Estimates, from a fitted model

Columns: ML-estimated melting temperature T_m [K]; ML-estimated indentation hardness [GPa]; ML-estimated thermal conductivity [W/(cm K)]
YbScO3 2579, 10.6, 0.0431
SeS2 (selenium disulfide) 401, 0.57, 0.0219
KGeI3 (Pm-3m) 662, 0.64, 0.0059
AsBr3O (Pnma) 329, 0.92, 0.0088
Ce0.77Nd0.23O1.95 (Fm-3m) 2769, 8.4, 0.070
Ba2Al4Cr2Ge2S15 1390, 3.62, 0.0088
MgZr3 1516, 2.71, 0.139
CsAlS2 1284, 1.35, 0.0149
Cs3Hg9Se4Br13 668, 0.471, 0.00240
Cs3Br2Cl 874, 0.195, 0.0071
Sr2TaRh2 1329, 3.22, 0.156
CuRh1.9Pt0.1Se4 (Fd-3m) 1235, 3.16, 0.0205
CuV3 1534, 6.2, 0.107
Al7Si3 886, 4.21, 0.488
Yb2P (Pnma) 1630, 2.63, 0.0206
ZrPCl 1334, 3.83, 0.053
MoAg 1649, 2.61, 0.51
ZrFe2S4 1570, 2.54, 0.0189
ScSr3 980, 0.53, 0.0429
Nb2SiW2C 2608, 12.8, 0.167
GeO (P63/mmc) 987, 3.92, 0.066
Ag2CoAs 1013, 2.24, 0.122
Tm2Sc2In2Mn2O13 1930, 12.0, 0.0227
ZnSc2O4 (Pnma) 2306, 9.7, 0.076
Ni2PdO4 1582, 8.2, 0.080
Cr3Co 1719, 7.6, 0.094
BeSb (Pm-3m) 1159, 4.88, 0.153
CeSi3 1719, 4.53, 0.180
Ca1.5Y0.03F1.5 1438, 2.57, 0.255
LiNbSi2O7 1566, 8.4, 0.0279
K6Tb2TlF13 1080, 1.48, 0.0095
LuBr2 (P63/mmc) 1097, 1.41, 0.0224